ML estimates for real and hypothetical materials (not calculations):

Within ML-r2SCAN+rVV10, FrNa2As [No. 59] is found to have a hole mass of 1.01 m_e.

the junction between Ge0.96875Si0.03125 and Ge, (001) orientation, at the in-plane lattice constant of GaAs was studied in ML-HSE06 + SOC (remark: this method failed a lab check), where its hole barrier from the first layer into the second equals -0.03 eV.

the Bi(01-12)/1L HfSe2 junction was studied in ML-r2SCAN+rVV10, where its unrelaxed work of separation equals 0.34 J/m².

PbInScTe2Se [No. 63] was studied in ML-r2SCAN+rVV10, where its formation energy equals -0.90 eV per atom.

glassy (HfO2)0.615(ZrO2)0.267(TiO2)0.092(Al2O3)0.026 was studied in ML-r2SCAN with HSE06's shift (remark: a learned potential made the glass; this method failed a lab check), where its predicted Tauc gap equals 4.49 eV.

Within ML-DFT-r2SCAN, the (110) surface of bcc zinc metal is found to have a work function of 4.37 eV.

Within ML-DFT-r2SCAN, SrMgSi2P4 [No. 82] is found to have a hole mass of 0.67 m_e.

Within ML-r2SCAN+rVV10, CdAg2GeSe2S2 [No. 11] (remark: without LO-TO splitting) is found to have a highest zone-center phonon frequency of 379 cm⁻¹.

BaCa2As [No. 44] was studied in ML-r2SCAN+rVV10, where its formation energy equals -0.78 eV per atom.

Within ML-r2SCAN with HSE06 band edges, a nitrogen-for-oxygen substitution in Ga4SiO8 [No. 12] (remark: further charges may be stable) is found to have a transition level above valence band (0/-1) of 1.85 eV.

Within ML-r2SCAN+rVV10, Sc5Al4Au [No. 87] is found to have a shear modulus of 41.1 GPa.

A dilute Ba solute in Ta [Fm-3m] was studied in ML-DFT-r2SCAN, where its heat of solution from its element equals 5.22 eV.